Machine-learning estimates, not calculations

A single Be atom replacing Si adjacent to S at a site normally held by C in 3C-SiC [F-43m] was studied in surrogate HSE06, where its binding energy (positive if they attract) (Fermi level at the valence band's top) equals 1.64 eV.
Within surrogate HSE06, C on the Hf sublattice and the F_i defect side by side in polar orthorhombic HfO2 is found to have an energy gain upon C_Hf(+2) + F_i(0) → C_Hf–F_i(+2) of 1.32 eV.